Task: estimate the ML-RPBE result for the (010) surface of In3AsN4 [Pmn21].
Answer: E_ads(H) from RPBE -0.8 eV

Q: What does ML-RPBE give for the (100) surface of SrGeO3 [P21/c]?
A: The ΔE_CO* (RPBE) is -0.2 eV.

Q: What does ML-RPBE give for the (0001) surface of Nb2Mn3Ni [R-3m]?
A: The E_ads(H) from RPBE is -0.7 eV.

Task: estimate the ML model of the study of adsorption in HSE06 (starting from r²SCAN's structures) result for the BeMo2GeN4 (110) surface [Pmn21, #31].
Answer: HSE06 adsorption energy of S -1.3 eV

Q: What does ML-DFT-r2SCAN give for the LaCaAs3 (112) surface [I4mm, #107]?
A: The *H2O adsorption energy ΔE from r2SCAN is -0.9 eV.

Q: What does ML-RPBE give for the (100) surface of LiMgGaP2 [Fdd2]?
A: The ΔE_OH* (RPBE) is -0.5 eV.

Task: estimate the ML model of the study of adsorption in HSE06+D4 (starting from r²SCAN+rVV10's structures) result for the Cu15Ge2C2 (0001) surface [P6322, #182].
Answer: energy of adsorption of sulfur from D4-corrected HSE06 -1.5 eV

Task: estimate the ML model of the study of adsorption in HSE06 (starting from r²SCAN+rVV10's structures) result for the Mg2Al2Te5 (210) surface [C2, #5].
Answer: HSE06 adsorption energy of S -0.1 eV

Q: What does an ML model of the study of adsorption in HSE06+D4 (starting from r²SCAN's structures) give for the (10-14) surface of HZrSe2 [R-3m]?
A: The adsorption energy E_ads of CO calculated using HSE06 with the D4 dispersion correction is -0.6 eV.

Q: What does ML-DFT-r2SCAN give for the ordered TiGe0.25Si1.75 (101) surface [Imm2, #44]?
A: The E_ad of F using r²SCAN is -1.5 eV.

Task: estimate the ML-RPBE result for the (111) surface of Ti2N [Cmcm].
Answer: E_ads(N) from RPBE -3.1 eV

Task: estimate the ML-DFT-r2SCAN result for the Co4Pd3Ge (110) surface [Im-3m, #229].
Answer: E_ad of O using r²SCAN -0.1 eV

Task: estimate the ML model of the study of adsorption in HSE06 (starting from r²SCAN's structures) result for the NbVTe4 (001) surface [P2/m, #10].
Answer: HSE06 adsorption energy of S 0.8 eV

Task: estimate the ML-RPBE result for the Ga3W (110) surface [Fm-3m, #225].
Answer: ΔE_NH2* (RPBE) -0.1 eV

Task: estimate the ML model of the study of adsorption in HSE06+D4 (starting from r²SCAN's structures) result for the ZnAl2GeN4 (102) surface [I-42m, #121].
Answer: energy of adsorption of hydrogen from D4-corrected HSE06 -1.1 eV

Task: estimate the ML-RPBE result for the (301) surface of Ba3La2Sb4 [P212121].
Answer: E_ads(N) from RPBE -0.1 eV

Q: What does ML-DFT-r2SCAN give for the (100) surface of Ta4SiC2 [Cmcm]?
A: The E_ad of O using r²SCAN is -2.6 eV.

Task: estimate the ML-RPBE result for the MnIr2B (110) surface [Pnma, #62].
Answer: E_ads(O) from RPBE -0.4 eV

Task: estimate the ML model of the study of adsorption in HSE06 (starting from r²SCAN's structures) result for the (10-1) surface of NaLi3Fe31Ge3 [Pm].
Answer: HSE06 adsorption energy of O -1.0 eV

Q: What does an ML model of the study of adsorption in HSE06 (starting from r²SCAN's structures) give for the Mg2SiO4 (112) surface [I-42d, #122]?
A: The ΔE_ads(OH) at the HSE06 level is 0.9 eV.

Q: What does an ML model of the study of adsorption in HSE06+D4 (starting from r²SCAN's structures) give for the (10-14) surface of HfZr3N4 [R-3m]?
A: The adsorption energy E_ads of CO calculated using HSE06 with the D4 dispersion correction is -1.2 eV.

Task: estimate the ML-RPBE result for the Hf3Ir2Zn3 (10-10) surface [P-62m, #189].
Answer: E_ads(H) from RPBE -0.7 eV

Task: estimate the ML model of the study of adsorption in HSE06+D4 (starting from r²SCAN's structures) result for the (110) surface of Sr3Tm2Si5 [Cmcm].
Answer: energy of adsorption of hydrogen from D4-corrected HSE06 -0.7 eV

Q: What does ML-RPBE give for the (10-11) surface of Th3Zn3Si [R-3m]?
A: The ΔE_CO* (RPBE) is -1.9 eV.

Q: What does an ML model of the study of adsorption in HSE06 (starting from r²SCAN's structures) give for the Pr2Pt2In (201) surface [P4/mbm, #127]?
A: The HSE06 adsorption energy of N is 0.1 eV.

Q: What does an ML model of the study of adsorption in HSE06 (starting from r²SCAN's structures) give for the (210) surface of UZrAs [Pnma]?
A: The ΔE_ads(OH) at the HSE06 level is -2.2 eV.

Task: estimate the ML model of the study of adsorption in HSE06 (starting from r²SCAN's structures) result for the (010) surface of NbMoSn2 [P2/c].
Answer: HSE06 adsorption energy of H -0.6 eV

Task: estimate the ML-RPBE result for the Pd5Te6 (010) surface [C2/m, #12].
Answer: E_ads(H) from RPBE 0.3 eV

Q: What does ML-RPBE give for the (112) surface of ScTiAl2Pt6 [P4/mmm]?
A: The E_ads(O) from RPBE is -0.8 eV.

Q: What does ML-RPBE give for the Co2Pt2N (101) surface [I4/mmm, #139]?
A: The E_ads(O) from RPBE is 0.9 eV.

Q: What does ML-BEEF-vdW, on RPBE's structures give for the (010) surface of YBiGaSbO7 [Ima2]?
A: The CO adsorption energy (BEEF-vdW) is -0.5 eV.

Q: What does ML-DFT-r2SCAN give for the (100) surface of NaLiRh5ZrAu4In20 [Cm]?
A: The *CO adsorption energy ΔE from r2SCAN is -1.7 eV.